{"compound": "C7TiO16", "space_group": "P-1", "method": "ML-r²SCAN", "maximum polar-mode LO frequency ωLO [1/cm]": 1809}
{"compound": "MgZnB2O5", "space_group": "C2", "method": "ML-r²SCAN", "maximum polar-mode LO frequency ωLO [1/cm]": 1429}
{"compound": "La4TeSe4S", "space_group": "I-4", "method": "ML-r2SCAN+rVV10 and r2SCAN", "maximum polar-mode LO frequency ωLO [1/cm]": 254}
{"compound": "N6H12Cl2GePo2", "space_group": "Cmc2_1", "method": "ML-r2SCAN and r2SCAN+rVV10", "maximum polar-mode LO frequency ωLO [1/cm]": 3721}